A fitted model's guesses for real and hypothetical materials (not calculations)

intermetallic Ni₃Co₂Pt (P4/mmm) was studied in ML-DFT (r2SCAN), where its spectral reflectance R(λ) at 550 nm equals 67.1 %.

Zr6SnSb2 (P-62m) was studied in ML-DFT (r2SCAN), where its vl equals 5.01 km s⁻¹.

Within ML-DFT (r2SCAN), AsLaO₆Sr₂ (R3̄) is found to have a density of states effective mass for electrons of 0.99 m₀.

AgCs₃S₄Te₂ (I4/mmm) was studied in ML-DFT (r2SCAN), where its zero-point vibrational energy (ZPVE) equals 22.0 meV per atom.